Surrogate-model predictions for real and hypothetical materials

We ran ML-r2SCAN+rVV10 with HSE06 band edges on NaBr (100) grown on BaB2Se6 (001) and found that its valence offset (film less substrate) is -1.0 eV.
When R-3m NiCl2(0001) on Pnma Sb2Se3(100), fit 2 is calculated with ML-r2SCAN+rVV10 with HSE06 band edges, the valence offset (film less substrate) is -2.6 eV.
We ran ML-r2SCAN+rVV10 with HSE06 band edges on R-3m CuAlO2(01-12) on Cmc21 BaMgF4(010) and found that its valence offset (film less substrate) is 5.5 eV.
When NaTmS2 (0001) grown on GaAs (110) is calculated with ML-r2SCAN+rVV10 with HSE06 band edges (remark: 4f levels left out), the valence offset (film less substrate) is 0.8 eV.
When tetragonal ZrO2 (001) grown on AlGaN2 (100) [wurtzite (11-20)] is calculated with ML-r2SCAN+rVV10 with HSE06 band edges, the valence offset (film less substrate) is -1.6 eV.
We ran ML-r2SCAN+rVV10 with HSE06 band edges on Fm-3m SrSe(100) on Fm-3m ZrO2(110) and found that its valence offset (film less substrate) is 2.0 eV.
When Fm-3m KCl(100) on Fm-3m Mg2Sn(110), fit 2 is calculated with ML-r2SCAN+rVV10 with HSE06 band edges, the valence offset (film less substrate) is -5.5 eV.
We ran ML-r2SCAN+rVV10 with HSE06 band edges on Ge4As2Te7 (0001) grown on InP (110) and found that its valence offset (film less substrate) is 0.7 eV.
We ran ML-r2SCAN+rVV10 with HSE06 band edges on SiSe2 (110) grown on MgTa2O6 (100), fit 2 and found that its valence offset (film less substrate) is 2.5 eV.
We ran ML-r2SCAN+rVV10 with HSE06 band edges on Fm-3m RbBr(100) on I-42d MgSiAs2(001) and found that its valence offset (film less substrate) is -2.2 eV.
We ran ML-r2SCAN+rVV10 with HSE06 band edges on SnO2 (110) grown on ZnTe (110) and found that its valence offset (film less substrate) is -2.8 eV.
We ran ML-r2SCAN+rVV10 with HSE06 band edges on CrN (100) grown on K2MgH4 (001) and found that its valence offset (film less substrate) is 2.1 eV.
When Cu2ZnSiTe4 (001) grown on BeSe (110) is calculated with ML-r2SCAN+rVV10 with HSE06 band edges, the valence offset (film less substrate) is 2.2 eV.
We ran ML-r2SCAN+rVV10 with HSE06 band edges on trigonal Si3N4 (10-10) grown on Ba3P14 (010), fit 3 and found that its valence offset (film less substrate) is -0.8 eV.
We ran ML-r2SCAN+rVV10 with HSE06 band edges on P63mc ZnO(10-10) on Ibam Na3AgO2(001) and found that its valence offset (film less substrate) is -1.1 eV.
We ran ML-r2SCAN+rVV10 with HSE06 band edges on Y2MoO6 (010) grown on Ca2Ta2O7 (100) and found that its valence offset (film less substrate) is -1.1 eV.
We ran ML-r2SCAN+rVV10 with HSE06 band edges on KCl (100) grown on Zn2V2O7 (021) and found that its valence offset (film less substrate) is 0.4 eV.
When P-3m1 SrMg2Bi2(0001) on P-1 CaGe2O5(10-1) is calculated with ML-r2SCAN+rVV10 with HSE06 band edges, the valence offset (film less substrate) is 3.9 eV.
We ran ML-r2SCAN+rVV10 with HSE06 band edges on ε-GaSe (0001) grown on SnO2 (100), fit 3 and found that its valence offset (film less substrate) is 3.2 eV.
We ran ML-r2SCAN+rVV10 with HSE06 band edges on AlSb (110) grown on CaSe (100) and found that its valence offset (film less substrate) is 1.3 eV.
When P-4m2 HgCdTe2(100) [zincblende (110)] on Pm-3m ScF3(110) is calculated with ML-r2SCAN+rVV10 with HSE06 band edges, the valence offset (film less substrate) is 5.9 eV.
We ran ML-r2SCAN+rVV10 with HSE06 band edges on NaI (100) grown on CaP (10-10) and found that its valence offset (film less substrate) is -3.1 eV.
We ran ML-r2SCAN+rVV10 with HSE06 band edges on P63mc ZnO(0001)A on F-43m CdS(110) and found that its valence offset (film less substrate) is -0.5 eV.
When InN (10-10) grown on Ba3Nb2O8 (01-12) is calculated with ML-r2SCAN+rVV10 with HSE06 band edges, the valence offset (film less substrate) is 2.2 eV.